{"formula": "monoclinic Ba3Hf3V2Si2O17", "sg": "P21, No. 4", "case": "at 300 K", "xc": "ML-DFT (r2SCAN)", "50% thermal conductivity accumulation frequency [cm^-1]": 45.8}
{"formula": "SnCo2F6", "sg": "P-31m", "case": "at 300 K", "xc": "ML-r2SCAN+U", "50% thermal conductivity accumulation frequency [cm^-1]": 65.7}
{"formula": "Na4Be3O5", "sg": "C2/c", "case": "at 300 K", "xc": "ML-DFT (r2SCAN)", "50% thermal conductivity accumulation frequency [cm^-1]": 106}
{"formula": "InIrCl6", "sg": "C2", "case": "at 300 K", "xc": "ML-r2SCAN+U+rVV10", "50% thermal conductivity accumulation frequency [cm^-1]": 36.5}
{"formula": "TiAgIn", "sg": "F-43m", "case": "at 300 K", "xc": "ML-r2SCAN+rVV10", "50% thermal conductivity accumulation frequency [cm^-1]": 45.7}
{"formula": "MgBe3O4", "sg": "Pmn21", "case": "at 300 K", "xc": "ML-DFT (r2SCAN)", "50% thermal conductivity accumulation frequency [cm^-1]": 138}
{"formula": "monoclinic TlPbCuSiO4", "sg": "P21, No. 4", "case": "at 300 K", "xc": "ML-r2SCAN+U", "50% thermal conductivity accumulation frequency [cm^-1]": 27.4}
{"formula": "CaAl2SiP4", "sg": "Pmn21", "case": "at 300 K", "xc": "ML-DFT (r2SCAN)", "50% thermal conductivity accumulation frequency [cm^-1]": 67.0}
{"formula": "rhombohedral CuBi3(AsO4)6", "sg": "R3, No. 146", "case": "at 300 K", "xc": "ML-DFT (r2SCAN)", "50% thermal conductivity accumulation frequency [cm^-1]": 36.2}
{"formula": "rhombohedral K3Cu3Sb2", "sg": "R-3m, No. 166", "case": "at 300 K", "xc": "ML-DFT (r2SCAN)", "50% thermal conductivity accumulation frequency [cm^-1]": 28.2}
{"formula": "CdSb2O4", "sg": "Fd-3m", "case": "at 300 K", "xc": "ML-r2SCAN+U", "50% thermal conductivity accumulation frequency [cm^-1]": 34.5}
{"formula": "orthorhombic Cu2CdGeS4", "sg": "Pmn21, No. 31", "case": "at 300 K", "xc": "ML-DFT (r2SCAN)", "50% thermal conductivity accumulation frequency [cm^-1]": 32.5}
{"formula": "rhombohedral GeSnF6", "sg": "R-3, No. 148", "case": "at 300 K", "xc": "ML-r2SCAN+U", "50% thermal conductivity accumulation frequency [cm^-1]": 48.4}
{"formula": "cubic La3B5O12", "sg": "Ia-3d, No. 230", "case": "at 300 K", "xc": "ML-DFT (r2SCAN)", "50% thermal conductivity accumulation frequency [cm^-1]": 55.2}
{"formula": "monoclinic ScPtAsO6", "sg": "C2/c, No. 15", "case": "at 300 K", "xc": "ML-r2SCAN+U", "50% thermal conductivity accumulation frequency [cm^-1]": 81.7}
{"formula": "rhombohedral NaErSe2", "sg": "R-3m, No. 166", "case": "at 300 K", "xc": "ML-r2SCAN+rVV10", "50% thermal conductivity accumulation frequency [cm^-1]": 62.1}
{"formula": "orthorhombic Ca2Mg3Cd3O8", "sg": "Pmmm, No. 47", "case": "at 300 K", "xc": "ML-DFT (r2SCAN)", "50% thermal conductivity accumulation frequency [cm^-1]": 63.6}
{"formula": "monoclinic Mg10SnSe4O8", "sg": "P2, No. 3", "case": "at 300 K", "xc": "ML-DFT (r2SCAN)", "50% thermal conductivity accumulation frequency [cm^-1]": 65.0}
{"formula": "tetragonal LiZn2GaO4", "sg": "I-42m, No. 121", "case": "at 300 K", "xc": "ML-DFT (r2SCAN)", "50% thermal conductivity accumulation frequency [cm^-1]": 70.0}
{"formula": "cubic Ni6MnO8", "sg": "Fm-3m, No. 225", "case": "at 300 K", "xc": "ML-r2SCAN+U", "50% thermal conductivity accumulation frequency [cm^-1]": 71.1}
{"formula": "monoclinic SrTa2Mo6O14", "sg": "P2, No. 3", "case": "at 300 K", "xc": "ML-DFT (r2SCAN)", "50% thermal conductivity accumulation frequency [cm^-1]": 56.9}
{"formula": "monoclinic Ti2Fe3Te4Pb3O18", "sg": "P21/c, No. 14", "case": "at 300 K", "xc": "ML-r2SCAN+U", "50% thermal conductivity accumulation frequency [cm^-1]": 35.5}
{"formula": "monoclinic Zn2P2S6", "sg": "C2/m, No. 12", "case": "at 300 K", "xc": "ML-r2SCAN+rVV10", "50% thermal conductivity accumulation frequency [cm^-1]": 37.2}
{"formula": "orthorhombic CaS2", "sg": "Pna21, No. 33", "case": "at 300 K", "xc": "ML-DFT (r2SCAN)", "50% thermal conductivity accumulation frequency [cm^-1]": 73.4}